Surrogate-model predictions for real and hypothetical materials:

Within ML-r²SCANh, Ra16Ti6IrTaO32 [P4/mmm, tetragonal] is found to have a formation energy from the elements of -3.03 eV per atom.
Nb(110)/Mg2SiO4(100) was studied in ML-r²SCAN+rVV10 with HSE06 band edges, where its n-SBH equals 2.41 eV.
Within ML-r²SCAN, quasi-harmonic to first order, ScTa2N3 [P-3m1, trigonal] is found to have an average linear CTE at 300 K (r2SCAN) of 6.6 ppm/K.
Within ML-r²SCAN, LaGaAl3 [I4/mmm] is found to have a G of 34.5 GPa.
Within ML-r²SCAN with HSE06 band edges, a Ga-on-Si antisite (GaSi) in Ga2Si2O7 [P21/c, monoclinic] (optimal growth conditions for forming the defect) (remark: further charges may be stable) is found to have a formation energy (E_F = E_g/2) of 1.28 eV.
The (121) surface of C11H11N3O7 [P-1, triclinic] (from the bulk band edges) was studied in ML-HSE06, where its ionisation energy equals 6.95 eV.
Within ML-RPBE, the (0001) surface of Fe2Al4O9 [P-3c1] is found to have a DFT-RPBE adsorption energy E_ads of H of -0.15 eV.
Within ML-HSE06 + spin-orbit coupling, the GaAs–Ge1−xSnx (x = 0.0625) heterointerface, strained to GaAs (001) (remark: this method failed a lab check) is found to have a valence band lineup (GaAs measured from Ge0.9375Sn0.0625) of -0.71 eV.